Task: estimate the ML-r2SCAN result for Tl3Al9O2S13 (space group Pc).
Answer: zero-point vibrational energy (ZPVE) 52.2 meV per atom